Surrogate-model predictions

{"formula": "B(11-20) (R-3m) deposited on CdP2(100) (Pna21)", "xc": "ML-r²SCAN+rVV10", "work of separation [J m-2]": 1.43}
{"formula": "Zr3AlN(001) (Cmcm) deposited on Sn(101) (I41/amd)", "xc": "ML-r²SCAN+rVV10", "work of separation [J m-2]": 2.46}
{"formula": "Ca(001)/Si3N4(10−10) (β-silicon nitride structure) stack", "xc": "ML-r²SCAN+rVV10", "remark": "this method failed its lab check", "work of separation [J m-2]": 2.04}
{"formula": "P42/mnm IrO2(100) on P63/mmc Ti2InN(0001)", "xc": "ML-r²SCAN+rVV10", "work of separation [J m-2]": 6.36}
{"formula": "Pnma SrIn2O4(100) on P63/mmc BN(0001)", "xc": "ML-r²SCAN+rVV10", "work of separation [J m-2]": 0.37}
{"formula": "Bi(01-15) (R-3m) deposited on RuO2(101) (P42/mnm)", "xc": "ML-r²SCAN+rVV10", "work of separation [J m-2]": 0.89}
{"formula": "IrO2(100) (P42/mnm) deposited on ScB2(10-11) (P6/mmm)", "xc": "ML-r²SCAN+rVV10", "work of separation [J m-2]": 4.56}
{"formula": "Fm-3m LaTe(100) on Fm-3m Co2MnSn(100)", "xc": "ML-r²SCAN+rVV10", "work of separation [J m-2]": 2.27}
{"formula": "CuGaO2(01-12) (R-3m) deposited on AgGaSe2(101) (I-42d)", "xc": "ML-r²SCAN+rVV10", "work of separation [J m-2]": 0.87}
{"formula": "Sc2C(0001) (P-3m1) deposited on PdGa(111) (P213)", "xc": "ML-r²SCAN+rVV10", "work of separation [J m-2]": 3.37}
{"formula": "I4/mcm Zr2Ni(101) on R-3m KLaTe2(0001)", "xc": "ML-r²SCAN+rVV10", "remark": "this method failed a lab check: work of separation", "work of separation [J m-2]": 0.45}
{"formula": "SrTl(100) (Pm-3m) deposited on LaOBr(001) (P4/nmm)", "xc": "ML-r²SCAN+rVV10", "remark": "this method failed a lab check: work of separation", "work of separation [J m-2]": 0.6}
{"formula": "NbPd3(112) (I4/mmm) deposited on ZrGe(010) (Pnma)", "xc": "ML-r²SCAN+rVV10", "work of separation [J m-2]": 3.25}
{"formula": "FePt(001) (P4/mmm) deposited on Ba3P4(110) (Fdd2)", "xc": "ML-r²SCAN+rVV10", "remark": "this method failed a lab check: work of separation", "work of separation [J m-2]": 2.21}
{"formula": "P6/mmm YGa2(10-11) on Fd-3m Ge(100)", "xc": "ML-r²SCAN+rVV10", "remark": "this method failed a lab check: work of separation", "work of separation [J m-2]": 1.65}
{"formula": "Ag(110) (Fm-3m) deposited on Sr4As2O(001) (I4/mmm)", "xc": "ML-r²SCAN+rVV10", "remark": "this method failed a lab check: work of separation", "work of separation [J m-2]": 1.06}